Estimates for ideal, clean interfaces

## cubic ScAl3(100) with an orthorhombic Pd3S(111) overlayer
ML-estimated r2SCAN+rVV10 results
interfacial work of separation: 4.3 J/m^2